# Properties predicted by machine learning for real and hypothetical materials

- Sc3Ni4Zn2 (space group No. 12): ML-r²SCAN ω_p 3.8 eV